Estimates, from a fitted model

Table. ML-estimated room-temperature thermal conductivity [W/(m K)].
HY0.96Er0.04Br4: 0.99
Sc2GeS (I-42d, No. 122): 16.8
Sn0.46Ge0.54: 12.5
Eu4Se3S (R-3m): 2.44
Be3As2: 16.2
Cd0.87Mn0.13Te: 1.68
Cd5Te8Ga2Ge2S4: 0.87
HfPPd: 7.7
ScAlCu1.94Li0.06: 34.2
LaO0.09F0.91BiSe2: 1.02
Ti0.52Nb0.48Se2: 2.46
Nb4GeSe4: 1.79
RbNaSe: 1.27
Pr9Fe4Bi9: 1.21
Mg0.76Zn0.24WO4: 3.21
CuCo0.47Sn1.53S4: 1.00